Machine-learning estimates, not calculations

Pm-3m HoMg(100) on Pm-3m LaAlO3(100) by estimated r²SCAN+rVV10 (remark: this method failed a lab check: work of separation) -> work of separation 3.16 J/m²
cubic GaP(100) covered by orthorhombic PdS₂(001) by estimated r²SCAN+rVV10 -> work of separation 0.48 J/m²
cubic SrPd₂(100) covered by tetragonal FePt(101) by estimated r²SCAN+rVV10 -> work of separation 2.43 J/m²
Pmmn Ag3Sn(100) on Immm Rb2PtS2(001) by estimated r²SCAN+rVV10 (remark: this method failed a lab check: work of separation) -> work of separation 0.41 J/m²